Neural-network predictions.

compound & space group & method & E$_{form}$ [eV per atom] \\
\hline
Ca$_2$LiSiAs$_3$ & P2$_1$/c & ML-DFT (r2SCAN) & -0.98 \\
Ti3Ni3Al & Cmcm & ML-DFT (r2SCAN) & -0.43 \\
Ag$_4$Pd$_2$Ca & I4/mmm & ML-DFT (r2SCAN) & -0.25 \\
ScSbO4 & P-421m & ML-DFT (r2SCAN) & -2.56 \\